Values estimated by a neural network for possibly hypothetical materials

With ML-r²SCAN, we obtain for tetragonal Hf2N2Se (I4_1, No. 80) a highest longitudinal phonon frequency at gamma of 734 cm-1.

Calculations on Fe4Co2CuO10 (P-3m1) with ML-r2SCAN+U yield a highest longitudinal phonon frequency at gamma of 697 cm-1.

With ML-r2SCAN+rVV10, we obtain for monoclinic InS4Sb (P2/m, No. 10) a highest longitudinal phonon frequency at gamma of 357 cm-1.

With ML-r2SCAN+U, we obtain for Sr2NiV2O8 (C2/m) a highest longitudinal phonon frequency at gamma of 948 cm-1.

Calculations on tetragonal Ge3O16Zr5 (P-4, No. 81) with ML-r²SCAN yield a highest longitudinal phonon frequency at gamma of 839 cm-1.

Calculations on orthorhombic GaNa3O8Si2Sr (P2_12_12, No. 18) with ML-r²SCAN yield a highest longitudinal phonon frequency at gamma of 1048 cm-1.

Calculations on Li2C2O4 (P21/c) with ML-r²SCAN yield a highest longitudinal phonon frequency at gamma of 1784 cm-1.

With ML-r2SCAN+rVV10, we obtain for orthorhombic Cl2Li (Pnna, No. 52) a highest longitudinal phonon frequency at gamma of 404 cm-1.

Calculations on monoclinic CuGaSSe (Cc, No. 9) with ML-r²SCAN yield a highest longitudinal phonon frequency at gamma of 363 cm-1.

Calculations on monoclinic CuGa3O12Zn2 (P2/m, No. 10) with ML-r2SCAN+U yield a highest longitudinal phonon frequency at gamma of 935 cm-1.

With ML-r²SCAN, we obtain for orthorhombic AuGeSSe (I2_12_12_1, No. 24) a highest longitudinal phonon frequency at gamma of 366 cm-1.

With ML-r2SCAN+rVV10, we obtain for Ac2CdSe4 (Fd-3m) a highest longitudinal phonon frequency at gamma of 196 cm-1.

With ML-r²SCAN, we obtain for langasite-type Ca3Ga3O14Si2Ta a highest longitudinal phonon frequency at gamma of 1014 cm-1.

Calculations on trigonal O2SeY2 (P-3m1, No. 164) with ML-r²SCAN yield a highest longitudinal phonon frequency at gamma of 549 cm-1.

With ML-r2SCAN+rVV10, we obtain for BaNa2GeSeTe3 (P1) a highest longitudinal phonon frequency at gamma of 270 cm-1.

With ML-r2SCAN+rVV10, we obtain for CdP2 (P41212) a highest longitudinal phonon frequency at gamma of 452 cm-1.

With ML-r2SCAN+U+rVV10, we obtain for rhombohedral H2Mn (R-3m, No. 166) a highest longitudinal phonon frequency at gamma of 1732 cm-1.

Calculations on Ca3MgTe4 (P4/mmm) with ML-r2SCAN+rVV10 yield a highest longitudinal phonon frequency at gamma of 244 cm-1.

Calculations on C17H20AlNS (P-1) with ML-r²SCAN yield a highest longitudinal phonon frequency at gamma of 3222 cm-1.

Calculations on orthorhombic B2Ca6MoO12 (Cmcm, No. 63) with ML-r2SCAN+rVV10 yield a highest longitudinal phonon frequency at gamma of 1388 cm-1.

With ML-r2SCAN+rVV10, we obtain for rhombohedral Br9Er2K3 (R-3c, No. 167) a highest longitudinal phonon frequency at gamma of 215 cm-1.

Calculations on La3NSe3 (Pnma) with ML-r²SCAN yield a highest longitudinal phonon frequency at gamma of 501 cm-1.

Calculations on NaSbF6 (R-3) with ML-r²SCAN yield a highest longitudinal phonon frequency at gamma of 685 cm-1.

With ML-r²SCAN, we obtain for rhombohedral AgF6Sb (R-3, No. 148) a highest longitudinal phonon frequency at gamma of 671 cm-1.

With ML-r2SCAN+rVV10, we obtain for monoclinic Cl3FrSn (P2_1/c, No. 14) a highest longitudinal phonon frequency at gamma of 282 cm-1.

With ML-r2SCAN+U+rVV10, we obtain for NiMn2O8 (P-3) a highest longitudinal phonon frequency at gamma of 1067 cm-1.

Calculations on triclinic Li2Mg2O11Ti4 (P-1, No. 2) with ML-r²SCAN yield a highest longitudinal phonon frequency at gamma of 864 cm-1.

Calculations on Rb2LiAsO4 (Cmc21) with ML-r²SCAN yield a highest longitudinal phonon frequency at gamma of 874 cm-1.

With ML-r²SCAN, we obtain for NiPtF6 (R-3) a highest longitudinal phonon frequency at gamma of 645 cm-1.

With ML-r2SCAN+rVV10, we obtain for triclinic Ge4H8Li2O8 (P-1, No. 2) a highest longitudinal phonon frequency at gamma of 3508 cm-1.

Calculations on orthorhombic BeMgS2 (Pna2_1, No. 33) with ML-r²SCAN yield a highest longitudinal phonon frequency at gamma of 599 cm-1.

With ML-r2SCAN+rVV10, we obtain for monoclinic C2CuF2N2 (C2, No. 5) a highest longitudinal phonon frequency at gamma of 2046 cm-1.